Machine-learning estimates, not calculations

| Formula | Functional | Remark | Separation work [J/m2] |
|---|---|---|---|
| Zr(0001)/X1 oxyorthosilicate-structured La2SiO5(100) | surrogate r2SCAN+rVV10 | this method failed a lab check: a work of adhesion's change between two substrates | 1.61 |